Values estimated by a neural network for known or invented materials (not first-principles results)

| Crystal | Space group | System | Theory | Remark | Conduction band minimum below the vacuum level [eV] |
|---|---|---|---|---|---|
| K6Hf2ZrF18 | C2/c | (001) surface, from the bulk band edges | ML-HSE06 hybrid DFT | - | 0.87 |
| Zn₃Bi₄O₆F₆ (101̄1) | R3 | from the bulk band edges | ML-r²SCAN+U | - | 2.89 |
| La3Ni2Ta3O14 | R-3m | (01-15) surface, from the bulk band edges | ML-r²SCAN+U | - | 2.80 |
| Hg3BeTe4 | I-42m | (110) surface, from the bulk band edges | ML-HSE06 hybrid DFT | - | 4.49 |
| SrAl(BO3)F2 | P-62c | (10-12) surface, from the bulk band edges | ML-r2SCAN meta-GGA | - | 1.14 |
| C₆H₁₃NO₄ (101̄) | P2/c | from the bulk band edges | ML-HSE06 hybrid DFT | - | 0.68 |
| BaAgMgF7 | P21/c | (010) surface, from the bulk band edges | ML-r2SCAN meta-GGA | - | 6.95 |
| NaRuBr₅ (111̄) | C2/c | from the bulk band edges | ML-HSE06 hybrid DFT | - | 5.60 |
| La₃Ge₆N₁₁ (100) | P4bm | from the bulk band edges | ML-HSE06 hybrid DFT | - | 1.56 |
| CaY2O4 | P6322 | (10-11) surface, from the bulk band edges | ML-HSE06 hybrid DFT | - | 0.76 |
| Pr3ScO6 | R-3 | (21-34) surface, from the bulk band edges | ML-r2SCAN meta-GGA | 4f levels left out | 0.17 |
| Fr₂Te₂ (101) | Pbam | from the bulk band edges | ML-HSE06 hybrid DFT | - | 1.68 |
| RaCu₂O₃ (001) | Cmmm | from the bulk band edges | ML-r2SCAN meta-GGA | - | 0.74 |
| Ga₂Ge₂O₇ (010) | P2₁/c | from the bulk band edges | ML-r2SCAN meta-GGA | - | 4.92 |
| LiAlZn₃Te₄S (0001) | R32 | from the bulk band edges | ML-r²SCAN+rVV10 | - | 3.11 |
| NaUN₂ (0001) | R3̄m | from the bulk band edges | ML-r²SCAN+rVV10 | - | 0.50 |
| Na2Se | Fm-3m | (110) surface, from the bulk band edges | ML-r2SCAN meta-GGA | - | 2.34 |
| NaYGaSbO₆ (010) | Pc | from the bulk band edges | ML-HSE06 hybrid DFT | - | 3.57 |
| Zn₂SnSiP₄ (101) | I4̄ | from the bulk band edges | ML-HSE06 hybrid DFT | - | 3.58 |
| AgYTeS (110) | Cc | from the bulk band edges | ML-HSE06 hybrid DFT | - | 3.74 |
| C₂₆H₃₆Cd₂N₂S₆ (010) | P1̄ | from the bulk band edges | ML-r²SCAN+rVV10 | - | 1.99 |
| Sr₂GaIrO₆ (001) | P2₁/c | from the bulk band edges | ML-r2SCAN meta-GGA | - | 3.80 |
| BaPd₂Se₄ (201) | P2₁/m | from the bulk band edges | ML-HSE06 hybrid DFT | - | 4.31 |
| SrVO₂(PO₄) | P2₁/c | (102̄) surface, from the bulk band edges | ML-HSE06 hybrid DFT | - | 4.27 |